# Predictions of a model fitted to DFT (not first-principles results)

ML-r2SCAN+rVV10 run on CSe₂O₃F₂ [P3₁21, #152] finished: ΔH_f = -1.01 eV/atom
ML-r²SCAN run on crystalline V3Ag on amorphous ZrO2 (remark: a learned potential made the glass) finished: W_sep (unrelaxed) = 3.27 J/m2